Machine-learning estimates for real and hypothetical materials

Formula; Symmetry; System; Method; Remark; Result
Sc2Si2O7; Fd-3m; Co on Sc's site, in the growth that favours it most; ML-r²SCAN with HSE06 band edges; further charges may be stable; midgap formation energy 0.34 eV
FeTe2; Pnnm; Ni on Fe's site; an ML model of the study of a defect (r²SCAN, against HSE06's band edges); further charges may be stable; defect formation energy for a midgap Fermi level, minimized over the allowed atomic chemical potentials 0.37 eV
AlSiTe; P-3m1; interstitial Si, in the growth that favours it most; ML-r²SCAN with HSE06 band edges; further charges may be stable; midgap formation energy 2.68 eV
Na3NbS4; P-43m; interstitial Nb, in the growth that favours it most; ML-r²SCAN with HSE06 band edges; further charges may be stable; midgap formation energy 3.83 eV